Q: What does ML-HSE06 + SOC give for the InP/Al0.625Ga0.375As0.3125Sb0.6875 heterojunction, (001) orientation, at the in-plane lattice constant of GaSb (remark: this method failed a lab check)?
A: The electron barrier from the first layer into the second is 0.76 eV.

Q: What does ML-r2SCAN+rVV10 give for a film of cubic ZrO2(111) on La3TaO7(001) (remark: this method failed a lab check)?
A: The work of separation is 1.76 J/m².